Surrogate-model predictions for real and hypothetical materials:

ML-r2SCAN+rVV10 with HSE06 band edges predicts that P4/nmm SrHBr(001) on P-4m2 AlInP2(100) [zincblende (110)] has a hole barrier from SrHBr into AlInP2 of -1.34 eV.
ML-r2SCAN+rVV10 with HSE06 band edges predicts that P-3m1 Nd2O2Se(01-11) on I-42d CuGaSe2(110) (remark: 4f levels left out) has a hole barrier from Nd2O2Se into CuGaSe2 of -0.63 eV.
ML-r2SCAN+rVV10 with HSE06 band edges predicts that copper indium diselenide (110) [I-42d] on silver metasilicate (011) [P2_12_12_1] has a hole barrier from CuInSe2 into Ag2SiO3 of 0.99 eV.
ML-r2SCAN+rVV10 with HSE06 band edges gives indium phosphide (111)B [F-43m] on sodium selenide (111) [Fm-3m] a hole barrier from InP into Na2Se of 1.17 eV.
ML-r2SCAN+rVV10 with HSE06 band edges gives Mg3NF3(100) [Pm-3m] on InGaP2(100) [P-4m2] [zincblende (110)], fit 3 a hole barrier from Mg3NF3 into InGaP2 of -1.80 eV.
ML-r2SCAN+rVV10 with HSE06 band edges predicts that cadmium cyanamide (11-20) [R-3m] on cesium auride (110) [Pm-3m], fit 3 has a hole barrier from CdCN2 into CsAu of -1.03 eV.
ML-r2SCAN+rVV10 with HSE06 band edges gives potassium aurate (011) [Pmmm] on molybdenum disulfide (0001) [R3m] a hole barrier from KAuO2 into MoS2 of -0.60 eV.
ML-r2SCAN+rVV10 with HSE06 band edges predicts that Pnma YF3(101) on P41212 SiO2(001) has a hole barrier from YF3 into SiO2 of -1.74 eV.
ML-r2SCAN+rVV10 with HSE06 band edges predicts that Ag2BaSnSe4(100) [I222] on cadmium telluride (110) [F-43m] has a hole barrier from Ag2BaSnSe4 into CdTe of 0.77 eV.
ML-r2SCAN+rVV10 with HSE06 band edges gives lanthanum oxyselenide (01-11) [P-3m1] on strontium selenide (100) [Fm-3m] a hole barrier from La2O2Se into SrSe of -0.19 eV.
ML-r2SCAN+rVV10 with HSE06 band edges predicts that gallium nitride (10-10) [P6_3mc] on AgYTe2(100) [P-42_1m] has a hole barrier from GaN into AgYTe2 of -1.72 eV.
ML-r2SCAN+rVV10 with HSE06 band edges predicts that ThCu2P2(0001) [P-3m1] on titanium dioxide (110) [P4_2/mnm] has a hole barrier from ThCu2P2 into TiO2 of 2.91 eV.
ML-r2SCAN+rVV10 with HSE06 band edges predicts that strontium pyrotantalate (010) [Cmcm] on scandium(III) selenide (001) [Fddd] has a hole barrier from Sr2Ta2O7 into Sc2Se3 of -3.14 eV.
ML-r2SCAN+rVV10 with HSE06 band edges gives zinc gallate (110) [Fd-3m] on lithium hydride (100) [Fm-3m] a hole barrier from ZnGa2O4 into LiH of -2.24 eV.
ML-r2SCAN+rVV10 with HSE06 band edges gives magnesium chloride (0001) [P-3m1] on thallium bismuth telluride (0001) [R-3m] a hole barrier from MgCl2 into TlBiTe2 of -4.96 eV.
ML-r2SCAN+rVV10 with HSE06 band edges gives calcium zirconate (001) [Pnma] on copper indium diselenide (110) [I-42d] a hole barrier from CaZrO3 into CuInSe2 of -2.63 eV.
ML-r2SCAN+rVV10 with HSE06 band edges gives lanthanum oxyfluoride (101) [P4/nmm] on sodium selenide (111) [Fm-3m] a hole barrier from LaOF into Na2Se of -1.72 eV.
ML-r2SCAN+rVV10 with HSE06 band edges gives Pmmm KAuO2(010) on F-43m InAs(110) a hole barrier from KAuO2 into InAs of -0.05 eV.
ML-r2SCAN+rVV10 with HSE06 band edges predicts that InGaO3(0001) [P6_3/mmc] on aluminum nitride (10-10) [P6_3mc] has a hole barrier from InGaO3 into AlN of -1.26 eV.
ML-r2SCAN+rVV10 with HSE06 band edges predicts that sodium bromide (100) [Fm-3m] on aluminum arsenate (10-12) [P3_121], fit 4 has a hole barrier from NaBr into AlAsO4 of 2.04 eV.
ML-r2SCAN+rVV10 with HSE06 band edges predicts that Fm-3m NaCl(100) on Fm-3m BaF2(111) has a hole barrier from NaCl into BaF2 of 1.85 eV.
ML-r2SCAN+rVV10 with HSE06 band edges predicts that lanthanum oxyorthosilicate (100) [P2_1/c] on tin dioxide (101) [P4_2/mnm] has a hole barrier from La2SiO5 into SnO2 of 0.31 eV.
ML-r2SCAN+rVV10 with HSE06 band edges gives bismuth selenide (0001) [R-3m] on lithium niobite (0001) [P6_3/mmc] a hole barrier from Bi2Se3 into LiNbO2 of -1.17 eV.
ML-r2SCAN+rVV10 with HSE06 band edges predicts that lithium chloride (100) [Fm-3m] on lead sesquioxide (100) [P2_1/c] has a hole barrier from LiCl into Pb2O3 of -1.25 eV.